amorphous Sb67As14Si5Se14
functional: ML-r2SCAN meta-GGA
remark: a learned potential made the glass
zero-frequency dielectric constant: 37.4

non-crystalline In<sub>0.8</sub>Al<sub>0.2</sub>O<sub>0.435</sub>N<sub>0.71</sub>
functional: ML-r2SCAN meta-GGA
remark: a learned potential made the glass
zero-frequency dielectric constant: 17.8

amorphous Ta65Al27Ca8 oxynitride with 25% N
functional: ML-r2SCAN meta-GGA
remark: a learned potential made the glass
zero-frequency dielectric constant: 17.8

amorphous Hf53Si28Sc19 oxide
functional: ML-r2SCAN meta-GGA
remark: a learned potential made the glass
zero-frequency dielectric constant: 13.6

non-crystalline (MgO)<sub>0.58</sub>(TiO<sub>2</sub>)<sub>0.42</sub>
functional: ML-r2SCAN meta-GGA
remark: a learned potential made the glass
zero-frequency dielectric constant: 17.7

non-crystalline (ZrO<sub>2</sub>)<sub>0.82</sub>(SiO<sub>2</sub>)<sub>0.12</sub>(SnO<sub>2</sub>)<sub>0.06</sub>
functional: ML-r2SCAN meta-GGA
remark: a learned potential made the glass
zero-frequency dielectric constant: 20.3

amorphous Ge62Y26Mo7La5 oxide
functional: ML-r2SCAN meta-GGA
remark: a learned potential made the glass
zero-frequency dielectric constant: 11.4

non-crystalline Ge<sub>13</sub>Sb<sub>25</sub>Te<sub>62</sub>
functional: ML-r2SCAN meta-GGA
remark: a learned potential made the glass
zero-frequency dielectric constant: 40.7

non-crystalline B<sub>46</sub>O<sub>54</sub> (ρ = 2.188 g/cm³)
functional: ML-r2SCAN meta-GGA
remark: a learned potential made the glass
zero-frequency dielectric constant: 4.68

non-crystalline Si<sub>22</sub>C<sub>69</sub>H<sub>9</sub> (at.%, ρ = 2.712 g/cm³)
functional: ML-r2SCAN meta-GGA
remark: a learned potential made the glass
zero-frequency dielectric constant: 14.3

amorphous Si30Ag11Se59
functional: ML-r2SCAN meta-GGA
remark: a learned potential made the glass
zero-frequency dielectric constant: 9.2

amorphous Zn33La28In22Sn17 oxide
functional: ML-r2SCAN meta-GGA
remark: a learned potential made the glass
zero-frequency dielectric constant: 17.9